At the ML-r²SCAN level, SnZr2Si3 (C222_1) shows an estimated electronic band gap of 0.0 eV.

At the ML-r²SCAN+rVV10 level, AcFrPo2 (R-3m) shows an estimated electronic band gap of 1.8 eV.

At the ML-r²SCAN level, PdMg3Ca (Cmmm) shows an estimated electronic band gap of 0.0 eV.

At the ML-r²SCAN level, Ba3Sr2Si10Rh10 (C2221) shows an estimated electronic band gap of 0.0 eV.